Surrogate-model predictions

* Cmcm Sr3Sn2O7(100) with a Pmc2_1 InGaN2(100) [wurtzite (11-20)] overlayer: ML-estimated r2SCAN+rVV10 ideal work of separation 2.17 J/m2
* Im-3m Nb(110) on P63/m Ti3Se4(10-10): ML-estimated r2SCAN+rVV10 ideal work of separation 2.17 J/m2